Machine-learning estimates for materials that may not exist (not first-principles results).

| Compound | Symmetry | Case | Theory | Remark | Result |
|---|---|---|---|---|---|
| Cd2BaO3 | Cmcm | (001) surface plane | ML-DFT-r2SCAN | - | VBM depth below vacuum 4.42 eV |
| GaZn2Ca8Cs3 | R3m | - | ML-DFT-r2SCAN | - | predicted energy gap 0.00 eV |
| a-Nb2O5-CaO (molar ratio 80.2:19.8) | - | - | ML-r2SCAN+rVV10 | a learned potential made the glass | Young's modulus 66 GPa |
| ZrOs/ZnO(0001) interface | - | - | ML-DFT-r2SCAN | - | specific interfacial energy -1.25 J/m2 |
| SrTiO3/BiGaO3 heterojunction grown on BaTiO3(001) | - | - | an ML model of a dielectric-dependent hybrid+SOC | this method failed a lab check | ΔEv (SrTiO3 relative to BiGaO3) -0.62 eV |
| ZnCu2Ca2 | Immm | - | ML-DFT-r2SCAN | - | G 23.3 GPa |
| Zn3Bi2As | Cmc21 | - | ML-DFT-r2SCAN | - | G 15.7 GPa |
| ZnMnIn4Se8 | Cm | - | ML-r2SCAN+rVV10 and PBEsol+U | - | static relative permittivity 11.6 |
| ordered Mg0.8Zn0.2Se | R3m | Li replacing Zn (Li_Zn) | an ML model of the study of a defect (r2SCAN+rVV10, against HSE06's band edges, with one trapped carrier's self-interaction removed) | further charges may be stable | formation energy of the defect with the Fermi level at mid-gap, under growth conditions that favour it 0.14 eV |
| La3VO6 | Cmc21 | (150) surface | ML-DFT-r2SCAN | - | VBM depth below vacuum 2.05 eV |
| monolayer TiS3 on In(101) | - | - | ML-r2SCAN+rVV10 with HSE06 band edges | this method failed a lab check | electron injection barrier 0.18 eV |
| Cs2CaThTe4 | P-1 | (02-1) surface | ML-r2SCAN+rVV10 | - | specific surface energy 0.35 J/m2 |
| Ba3Zr in contact with a-ZrO2, with 2 interfacial O atoms per nm² | - | - | ML-DFT-r2SCAN | a learned potential made the glass; this method failed a lab check | effective work function 3.46 eV |
| high-temperature hexagonal barium aluminate | - | - | ML-r2SCAN and PBEsol+U | - | ε_inf 2.96 |
| Mo2Ca3Si7 | Cmmm | - | ML-DFT-r2SCAN | - | unscreened plasma frequency 2.87 eV |
| Sn2Cu2Sc3AsS10 | Cmc21 | - | ML-DFT-r2SCAN | - | electron effective mass m* 0.69 m_0 |
| Zn0.75Cd0.25Te/In0.375Al0.625As0.875Sb0.125 on InP(001) | - | - | ML-HSE06+SOC | this method failed a lab check | ΔEv (Zn0.75Cd0.25Te relative to In0.375Al0.625As0.875Sb0.125) 0.30 eV |
| InPSb (Sb fraction 0.375)/In0.3125Al0.6875As0.25Sb0.75 heterojunction grown on InAs(001) | - | - | ML-HSE06+SOC | this method failed a lab check | ΔEv (InP0.625Sb0.375 relative to In0.3125Al0.6875As0.25Sb0.75) -0.06 eV |
| Nb3Pt in contact with a-ZrO2, with 2 interfacial O atoms per nm² | - | - | ML-DFT-r2SCAN | a learned potential made the glass | unrelaxed work of separation 3.63 J/m2 |
| RbLuO2(0001)/rhombohedral GeTe(11-20) stack | - | - | ML-r2SCAN+rVV10 | this method failed a lab check | work of separation per unit area 0.34 J/m2 |
| monolayer ZrNCl on Cu3Au(111) | - | - | ML-r2SCAN+rVV10 with HSE06 band edges | this method failed a lab check | electron injection barrier 0.23 eV |
| AlIn15Sc16O48 | R3 | - | ML-r2SCANh | - | ε_inf 4.05 |
| a-SiO2-In2O3-GeO2 (molar ratio 53.4:24.2:22.4) | - | - | ML-r2SCAN+rVV10 | a learned potential made the glass | Young's modulus 76 GPa |
| Al4Mg6Y5Ca10 | I4/m | - | ML-DFT-r2SCAN | - | unscreened plasma frequency 1.91 eV |
| scandium disilicate | P43212 | - | ML-r2SCAN+U | without LO-TO splitting | highest phonon wavenumber at q = 0 (without LO–TO splitting) 1073 cm⁻¹ |
| WMn3O6 | R-3 | - | ML-r2SCAN+U | - | direction-averaged coefficient of linear thermal expansion (CLTE) at room temperature 11.3 10⁻⁶/K |
| a-ZnO-Bi2O3-HfO2 (molar ratio 60:25:15) | - | - | ML-r2SCAN+rVV10 | a learned potential made the glass | Young's modulus 65 GPa |
| Dy5Hf5Ga3Sb3 | I4mm | (110) surface | ML-DFT-r2SCAN | - | electron work function 3.66 eV |
| CoSn2 on AlSb(001) | - | - | ML-DFT-r2SCAN | - | specific interfacial energy 0.59 J/m2 |
| crystalline VWN2 in contact with a-HfO2 | - | - | ML-DFT-r2SCAN | a learned potential made the glass | unrelaxed work of separation 2.26 J/m2 |
| LaYP2O8 | P-3m1 | neutral O vacancy (V_O), O-rich | ML-DFT-r2SCAN | - | formation energy 4.77 eV |
| Nb on ZnTe(110) | - | - | ML-DFT-r2SCAN | - | specific interfacial energy 0.71 J/m2 |